These calculated values have been blurred a little, so none is exact

- germanium, C at a site normally held by Ge as a nearest neighbour of Li at an interstitial site: approximate HSE06 (remark: the host may rearrange around C_Ge–Li_i(-1); at or just beyond a band edge in HSE06) position of the +1/-1 level above the VBM 0.69 eV
- alpha-quartz SiO2, B_Si substitutional defect as a nearest neighbour of C at a site normally held by O: approximate HSE06 association energy for B_Si(-1) + C_O(0) → B_Si–C_O(-1) 0.34 eV